Approximate values: calculated results with some random noise added.

Note on a nearest-neighbor Cu_i–N_O pair in quartz (silica) (P3221): binding energy (positive if they attract) (between neutral defects) with approximate hybrid DFT (HSE06) is 4.92 eV.
Checked the approximate hybrid DFT (HSE06) binding energy (positive if they attract) (between neutral defects) for a nearest-neighbor H_i–V_Zn pair in wurtzite zinc oxide and got 3.4 eV.
Here the binding energy (positive if they attract) (between neutral defects) for Be on Ga's site next to Be on Ga's site in CuAu-I ordered InGaAs2 (P-4m2, an ordered alloy) (remark: Be_Ga–Be_Ga(-2) can rearrange into a lower defect) is given by approximate hybrid DFT (HSE06) as -0.22 eV.
The approximate hybrid DFT (HSE06) functional places the binding energy (positive if they attract) (between neutral defects) for a nearest-neighbor V_O–V_O pair in monoclinic gallium oxide at 0.2 eV.
As for a nearest-neighbor V_O–V_O pair in zircon (ZrSiO4), the binding energy (positive if they attract) (between neutral defects) with approximate hybrid DFT (HSE06) comes out at about 0.94 eV.
If approximate hybrid DFT (HSE06) is used for a nearest-neighbor V_O–N_O pair in quartz (silica) (P3221) (remark: N_O–v_O(0) has rearranged away from the named sites), the resulting binding energy (positive if they attract) (between neutral defects) is 1.3 eV.
Entry for a nearest-neighbor V_Se–Al_Zn pair in zinc-blende ZnSe (remark: the host may rearrange around Al_Zn–v_Se(0)): approximate hybrid DFT (HSE06) binding energy (positive if they attract) (between neutral defects) = about 0.2 eV.
